Formula & Method & Interface energy [J/m²] \\
\hline
Sc3CoC4 on Si(001) & ML-r²SCAN & 0.32 \\